Task: estimate the ML-r²SCAN+rVV10 with HSE06 band edges result for a cubic SrSe(100)/rhombohedral BaSiF6(10-10) heterostructure.
Answer: valence offset (film less substrate) 5.64 eV

Q: What does ML-r²SCAN+rVV10 with HSE06 band edges give for an orthorhombic YAlO3(001)/InSe(0001) [P6_3/mmc] heterostructure?
A: The valence offset (film less substrate) is -1.68 eV.

Task: estimate the ML-r²SCAN+rVV10 with HSE06 band edges result for a tetragonal Ba2ZrO4(001)/tetragonal CuAlSe2(101) heterostructure, lattice match 2.
Answer: valence offset (film less substrate) -0.67 eV

Q: What does ML-r²SCAN+rVV10 with HSE06 band edges give for I-4 ZnGa2Te4(100) on F-43m GaAs(110), fit 2?
A: The valence offset (film less substrate) is -0.37 eV.

Task: estimate the ML-r²SCAN+rVV10 with HSE06 band edges result for P21/c ZrO2(11-1) on P-4m2 Si3Ge(210) [diamond structure (310)].
Answer: valence offset (film less substrate) -3.87 eV

Task: estimate the ML-r²SCAN+rVV10 with HSE06 band edges result for a monoclinic SrSiO3(10-1)/hexagonal Sc2O2S(0001) heterostructure.
Answer: valence offset (film less substrate) -2.64 eV

Task: estimate the ML-r²SCAN+rVV10 with HSE06 band edges result for a trigonal SrZn2As2(10-11)/cubic ScN(100) heterostructure.
Answer: valence offset (film less substrate) 0.76 eV

Q: What does ML-r²SCAN+rVV10 with HSE06 band edges give for a trigonal BaMg2P2(10-11)/monoclinic As2Te3(100) heterostructure, lattice match 2?
A: The valence offset (film less substrate) is 0.24 eV.

Q: What does ML-r²SCAN+rVV10 with HSE06 band edges give for a TiO2(112) [I4_1/amd]/tetragonal PbTiO3(100) heterostructure?
A: The valence offset (film less substrate) is -1.24 eV.

Task: estimate the ML-r²SCAN+rVV10 with HSE06 band edges result for a hexagonal perovskite Ba5Nb4O15(0001)/tetragonal HgI2(001) heterostructure.
Answer: valence offset (film less substrate) 0.08 eV

Task: estimate the ML-r²SCAN+rVV10 with HSE06 band edges result for a cubic AlP(100)/cubic CdS(100) heterostructure.
Answer: valence offset (film less substrate) 0.41 eV

Task: estimate the ML-r²SCAN+rVV10 with HSE06 band edges result for a cubic KHgF3(110)/cubic GaSb(110) heterostructure.
Answer: valence offset (film less substrate) -2.08 eV

Q: What does ML-r²SCAN+rVV10 with HSE06 band edges give for a trigonal MgBe2N2(10-11)/cubic Ge(100) heterostructure, lattice match 3?
A: The valence offset (film less substrate) is -1.54 eV.

Q: What does ML-r²SCAN+rVV10 with HSE06 band edges give for a zircon-type ThSiO4(110)/orthorhombic Ag2GeS3(100) heterostructure?
A: The valence offset (film less substrate) is -2.64 eV.

Q: What does ML-r²SCAN+rVV10 with HSE06 band edges give for a B1 KF(100)/rhombohedral RbHoSe2(10-11) heterostructure (remark: 4f levels left out)?
A: The valence offset (film less substrate) is -2.96 eV.

Q: What does ML-r²SCAN+rVV10 with HSE06 band edges give for a tetragonal Cu2WS4(001)/tetragonal ZnGa2S4(100) heterostructure?
A: The valence offset (film less substrate) is 1.59 eV.

Task: estimate the ML-r²SCAN+rVV10 with HSE06 band edges result for a pyrochlore Gd2Ti2O7(100)/cubic LuNiSb(110) heterostructure (remark: 4f levels left out).
Answer: valence offset (film less substrate) -4.08 eV

Task: estimate the ML-r²SCAN+rVV10 with HSE06 band edges result for a rhombohedral ZnGeO3(0001)/rhombohedral RbLaO2(0001) heterostructure.
Answer: valence offset (film less substrate) -2.65 eV

Q: What does ML-r²SCAN+rVV10 with HSE06 band edges give for an orthorhombic BeSiN2(010)/tetragonal Sr3Ti2O7(001) heterostructure?
A: The valence offset (film less substrate) is 1.29 eV.

Q: What does ML-r²SCAN+rVV10 with HSE06 band edges give for R-3c AlF3(01-12) on P-31m Li2ZrF6(10-10)?
A: The valence offset (film less substrate) is -0.56 eV.

Q: What does ML-r²SCAN+rVV10 with HSE06 band edges give for a trigonal La2O3(0001)/cubic Ge(110) heterostructure?
A: The valence offset (film less substrate) is -3.34 eV.

Task: estimate the ML-r²SCAN+rVV10 with HSE06 band edges result for P-4m2 Si3Ge(112) [diamond structure (110)] on Pnma GeSe(001).
Answer: valence offset (film less substrate) 0.16 eV

Task: estimate the ML-r²SCAN+rVV10 with HSE06 band edges result for a TiO2(100) [P4_2/mnm]/stannite-type Ag2ZnSnS4(110) heterostructure.
Answer: valence offset (film less substrate) -2.08 eV

Task: estimate the ML-r²SCAN+rVV10 with HSE06 band edges result for a monoclinic Ag2SiS3(001)/orthorhombic AlInN2(010) [wurtzite (10-10)] heterostructure.
Answer: valence offset (film less substrate) 0.19 eV

Task: estimate the ML-r²SCAN+rVV10 with HSE06 band edges result for a hexagonal CuScO2(10-10)/hexagonal MoTe2(0001) heterostructure, lattice match 2.
Answer: valence offset (film less substrate) -0.66 eV

Task: estimate the ML-r²SCAN+rVV10 with HSE06 band edges result for Cmc21 Cs2S3(110) on Pnma LaScO3(001).
Answer: valence offset (film less substrate) 1.40 eV

Task: estimate the ML-r²SCAN+rVV10 with HSE06 band edges result for a tetragonal CuInSe2(110)/tetragonal Sr2TiO4(001) heterostructure.
Answer: valence offset (film less substrate) 2.00 eV

Q: What does ML-r²SCAN+rVV10 with HSE06 band edges give for Fd-3m C(111) on C2/c ZrMo2O8(20-1)?
A: The valence offset (film less substrate) is 1.77 eV.

Q: What does ML-r²SCAN+rVV10 with HSE06 band edges give for a tetragonal Cu2WS4(001)/trigonal La2O2S(0001) heterostructure?
A: The valence offset (film less substrate) is -0.77 eV.

Task: estimate the ML-r²SCAN+rVV10 with HSE06 band edges result for a cubic InP(110)/matlockite-type PbBrF(001) heterostructure.
Answer: valence offset (film less substrate) 2.05 eV

Q: What does ML-r²SCAN+rVV10 with HSE06 band edges give for P-4m2 InGaAs2(100) [zincblende (110)] on Pnma Ca2Si(011)?
A: The valence offset (film less substrate) is -0.46 eV.

Task: estimate the ML-r²SCAN+rVV10 with HSE06 band edges result for a tetragonal BaTe3(001)/monoclinic Cu2GeSe3(010) heterostructure.
Answer: valence offset (film less substrate) -0.75 eV